| Crystal | Symmetry | Functional | Predicted bandgap energy [eV] |
|---|---|---|---|
| La12OCl34 | Cm | ML-DFT (r2SCAN) | 4.29 |